Estimates, from a fitted model

For each compound: ML-estimated energy gap [electron volts]; ML-estimated hardness [GPa]
EuAl$_{2}$Te$_{4}$, 1.87 1.70
Ca$_{3}$As$_{0.9}$P$_{0.1}$N, 1.47 5.2
InP$_{0.8}$Sb$_{0.2}$, 0.91 4.15
KNa2As, 1.02 1.11
Ca6Fe2SnSe11, 1.05 2.14
La5Se2Br3O10, 4.40 3.08
Al$_{0.9}$Sn$_{0.1}$N, 4.86 16.3
Ba$_{4}$La$_{2}$Te$_{2}$Se$_{5}$, 2.13 2.00
GaSb$_{3}$N$_{3}$Br$_{9}$ (Pmn2$_{1}$, No. 31), 2.57 0.90
BaSrB$_{10}$O$_{17}$, 6.50 8.7
KTbO$_{2}$, 5.42 4.02
SrCe$_{2}$Ti$_{3}$O$_{10}$, 2.21 9.0
KLiIn$_{2}$S$_{4}$, 3.08 1.82
Sm0.88Eu0.12H3O3, 5.14 3.74
Ca$_{2}$Zn$_{2}$ClF$_{7}$, 7.44 1.99
Bi$_{0.85}$Sb$_{0.15}$S$_{2}$, 1.23 1.42
AgNZn, 0.95 3.21
La0.9Tb0.1SBr, 3.42 1.76
KSrAs, 1.02 1.63
Bi4MgSe0.7S6.3, 0.89 1.29
Li$_{4}$K$_{4}$CeO$_{6}$, 3.32 2.65
K$_{2}$FeSe$_{2}$, 1.63 1.09
Ba$_{2}$IN, 1.91 2.21
CaV$_{0.8}$W$_{0.2}$O$_{3}$, 1.01 9.8